Machine-learning estimates, not calculations

Compound	Functional	Remark	Interfacial work of separation [J m⁻²]
cubic NbC (100) on top of tetragonal ZrSiSe (001)	ML-r2SCAN+rVV10	-	0.7
P63/mmc Tm(10-10) on P42/mnm MoO2(101)	ML-r2SCAN+rVV10	-	4.39
hexagonal VB2 (10-11) on top of hexagonal TaB2 (0001)	ML-r2SCAN+rVV10	-	4.91
cubic ThN (100) on top of orthorhombic InS (100)	ML-r2SCAN+rVV10	this method failed a lab check: work of separation	1.81
monoclinic Nb2Se (100) on top of tetragonal LiOH (001)	ML-r2SCAN+rVV10	this method failed a lab check: work of separation	0.44
trigonal BaMg2As2 (10-11) on top of orthorhombic BaGeO3 (001)	ML-r2SCAN+rVV10	-	0.6
hexagonal Hf5Ge3 (10-10) on top of rhombohedral Y2C (0001)	ML-r2SCAN+rVV10	-	2.72
trigonal Ta2C (01-11) on top of trigonal Tm2O2S (0001)	ML-r2SCAN+rVV10	this method failed a lab check: work of separation	2.21